Estimated by a model fitted to DFT

a film of Chevrel-phase Mo₃Te₄(101̄1) on rhombohedral Sb₂Te₂Se(0001) was studied in ML-predicted r2SCAN+rVV10 (remark: this method failed a lab check: work of separation), where its interface separation energy equals 0.28 J m-2.

a film of cubic TiRu(100) on hexagonal YB₂(101̄1) was studied in ML-predicted r2SCAN+rVV10, where its interface separation energy equals 4.04 J m-2.

a film of rhombohedral Bi₄Se₃(0001) on hexagonal WS₂(0001) was studied in ML-predicted r2SCAN+rVV10 (remark: this method failed a lab check: work of separation), where its interface separation energy equals 0.33 J m-2.

Within ML-predicted r2SCAN+rVV10, a film of tetragonal W₅Si₃(110) on monoclinic PrCuS₂(001) (remark: this method failed a lab check: work of separation) is found to have an interface separation energy of 2.06 J m-2.

Within ML-predicted r2SCAN+rVV10, a film of orthorhombic AuSn₄(001) on MAX-phase Ti₂AlN(0001) is found to have an interface separation energy of 3.2 J m-2.

Within ML-predicted r2SCAN+rVV10, a film of α-Al(100) on hexagonal TaB₂(101̄2) is found to have an interface separation energy of 3.15 J m-2.

Within ML-predicted r2SCAN+rVV10, P-6m2 ZrTe(10-11) on I41/amd LuVO4(110) (remark: this method failed a lab check: work of separation) is found to have an interface separation energy of 1.69 J m-2.

Within ML-predicted r2SCAN+rVV10, a film of tetragonal TaTe₄(110) on tetragonal Hf₃Si₂(100) is found to have an interface separation energy of 2.11 J m-2.